{"compound": "Co31Hf", "space_group": "Fm-3m", "method": "ML-r2SCAN", "cohesive energy per atom [eV atom⁻¹]": 4.78}